Rough figures, taken from calculations and perturbed at random

One B atom in place of a host C atom next to the B_Si substitutional defect in 3C-SiC in F-43m was studied in approximate HSE06, where its E(+1/0) − E_VBM equals -0.06 eV.
Within approximate HSE06, a Zn atom occupying a Si site in silicon (remark: at or just beyond a band edge in HSE06) is found to have a +1/0 level, VBM-referenced of 0.41 eV.
Within approximate HSE06, the first-neighbour pair formed by an extra N atom between lattice sites and Y at a site normally held by Al in wurtzite AlN is found to have a thermodynamic charge transition level (0/-1) from the valence band of 2.2 eV.
Within approximate HSE06, the Ba_Hf-C_O pair in monoclinic HfO2 in P21/c (remark: the host may rearrange around Ba_Hf–C_O(+4); Ba_Hf–C_O(+4) may not be converged) is found to have a transition level above valence band (+4/+2) of 2.19 eV.